* orthorhombic CaBr$_2$(010)/cubic Cs$_2$TeCl$_6$(110) interface: ML-r2SCAN+rVV10 with HSE06 band edges VBO (CaBr$_2$ relative to Cs$_2$TeCl$_6$) 0.06 eV
* rhombohedral RbNdS$_2$(0001)/tetragonal FeGa$_3$(111) interface: ML-r2SCAN+rVV10 with HSE06 band edges (remark: 4f levels left out) VBO (RbNdS$_2$ relative to FeGa$_3$) -0.46 eV
* Imma Zn2SnO4(001) [spinel (100)] on F-43m InAs(110): ML-r2SCAN+rVV10 with HSE06 band edges VBO (Zn$_2$SnO$_4$ relative to InAs) -2.00 eV
* rhombohedral Al$_2$O$_3$(01$\bar{1}$2)/δ-UO$_3$(100) interface: ML-r2SCAN+rVV10 with HSE06 band edges VBO (Al$_2$O$_3$ relative to UO$_3$) -0.90 eV
* Pnma LaLuO3(001) on F-43m AgI(110): ML-r2SCAN+rVV10 with HSE06 band edges VBO (LaLuO$_3$ relative to AgI) -0.65 eV
* F-43m GaSb(110) on Immm Na2PtO2(001): ML-r2SCAN+rVV10 with HSE06 band edges VBO (GaSb relative to Na$_2$PtO$_2$) 0.32 eV
* tetragonal PrOI(001)/orthorhombic Zn$_2$SnO$_4$(001) [spinel (100)] interface: ML-r2SCAN+rVV10 with HSE06 band edges (remark: 4f levels left out) VBO (PrOI relative to Zn$_2$SnO$_4$) -0.68 eV
* monoclinic Ta$_2$O$_5$(100)/monoclinic Y$_2$Si$_2$O$_7$(110) interface: ML-r2SCAN+rVV10 with HSE06 band edges VBO (Ta$_2$O$_5$ relative to Y$_2$Si$_2$O$_7$) 0.14 eV
* C2/m In2Si2O7(010) on P4mm BaTiO3(100), fit 2: ML-r2SCAN+rVV10 with HSE06 band edges VBO (In$_2$Si$_2$O$_7$ relative to BaTiO$_3$) -0.99 eV
* monoclinic As$_2$Te$_3$(100)/wurtzite-derived Zn$_2$PN$_3$(100) interface: ML-r2SCAN+rVV10 with HSE06 band edges VBO (As$_2$Te$_3$ relative to Zn$_2$PN$_3$) 0.70 eV
* F-43m BAs(110) on Ibam Ba2ZnBi2(010): ML-r2SCAN+rVV10 with HSE06 band edges VBO (BAs relative to Ba$_2$ZnBi$_2$) -0.94 eV
* β-SiB$_3$(110)/orthorhombic ScAlN$_2$(110) [wurtzite (10-10)] interface: ML-r2SCAN+rVV10 with HSE06 band edges VBO (SiB$_3$ relative to ScAlN$_2$) 1.64 eV
* rhombohedral Sb$_2$Te$_3$(0001)/orthorhombic InPO$_4$(010) interface: ML-r2SCAN+rVV10 with HSE06 band edges VBO (Sb$_2$Te$_3$ relative to InPO$_4$) 3.92 eV
* cubic CaSe(100)/cubic GeSe(100) interface: ML-r2SCAN+rVV10 with HSE06 band edges VBO (CaSe relative to GeSe) -1.44 eV
* tetragonal Ca$_4$Sb$_2$O(001)/pyroxene-type BiGaO$_3$(001) interface: ML-r2SCAN+rVV10 with HSE06 band edges VBO (Ca$_4$Sb$_2$O relative to BiGaO$_3$) 2.70 eV
* cubic AlAs(110)/monoclinic TaON(100) interface, fit 2: ML-r2SCAN+rVV10 with HSE06 band edges VBO (AlAs relative to TaON) 2.02 eV
* cubic La$_2$O$_3$(110)/cubic GaSb(110) interface, fit 3: ML-r2SCAN+rVV10 with HSE06 band edges VBO (La$_2$O$_3$ relative to GaSb) -2.79 eV
* tetragonal Cu$_2$CdSnS$_4$(103)/rhombohedral RbSmSe$_2$(0001) interface, fit 2: ML-r2SCAN+rVV10 with HSE06 band edges (remark: 4f levels left out) VBO (Cu$_2$CdSnS$_4$ relative to RbSmSe$_2$) -0.79 eV
* hexagonal CdS(10$\bar{1}$0)/trigonal CaMg$_2$Sb$_2$(0001) interface: ML-r2SCAN+rVV10 with HSE06 band edges VBO (CdS relative to CaMg$_2$Sb$_2$) -1.63 eV
* orthorhombic Ca$_2$Si(001)/trigonal SiO$_2$(10$\bar{1}$0) interface: ML-r2SCAN+rVV10 with HSE06 band edges VBO (Ca$_2$Si relative to SiO$_2$) 5.02 eV
* trigonal MgBr$_2$(0001)/α-SnWO$_4$(010) interface: ML-r2SCAN+rVV10 with HSE06 band edges VBO (MgBr$_2$ relative to SnWO$_4$) -2.56 eV
* tetragonal PbTiO$_3$(100)/perovskite LaRhO$_3$(100) interface: ML-r2SCAN+rVV10 with HSE06 band edges VBO (PbTiO$_3$ relative to LaRhO$_3$) -0.64 eV
* Fm-3m PbS(100) on P4mm BaTiO3(100): ML-r2SCAN+rVV10 with HSE06 band edges VBO (PbS relative to BaTiO$_3$) 2.61 eV
* Pnma LaGaO3(110) on Ia-3 In2O3(110): ML-r2SCAN+rVV10 with HSE06 band edges VBO (LaGaO$_3$ relative to In$_2$O$_3$) 0.10 eV